Estimates for ideal, clean interfaces

With surrogate r²SCAN+rVV10, we obtain for CuAlS₂(101) covered by BaNiF₆(11-20) a work of separation of 0.8 J/m².

Calculations on Mg(10-11) covered by In(110) with surrogate r²SCAN+rVV10 yield a work of separation of 1.3 J/m².